Estimates from a network trained on simulations (not first-principles results):

Calculations on BL BiPS3 with ML-r2SCAN+rVV10 (remark: this method failed a lab check) yield a W_sep of 0.25 J m⁻².

With ML-r2SCAN+rVV10, we obtain for BL TlSiTe3 (remark: this method failed a lab check) a W_sep of 0.31 J m⁻².

Calculations on bilayer SiTeSe with ML-r2SCAN+rVV10 (remark: this method failed a lab check) yield a W_sep of 0.25 J m⁻².

Calculations on bilayer InCl3 with ML-r2SCAN+rVV10 (remark: this method failed a lab check) yield a W_sep of 0.17 J m⁻².

With ML-r2SCAN+rVV10, we obtain for BL ZnB2S6 (remark: this method failed a lab check) a W_sep of 0.29 J m⁻².

With ML-r2SCAN+rVV10, we obtain for BL Re2Te (remark: this method failed a lab check) a W_sep of 0.43 J m⁻².

With ML-r2SCAN+rVV10, we obtain for BL Ta2PtSe6 (remark: this method failed a lab check) a W_sep of 0.34 J m⁻².

With ML-r2SCAN+rVV10, we obtain for BL Co(OH)2 (remark: this method failed a lab check) a W_sep of 0.62 J m⁻².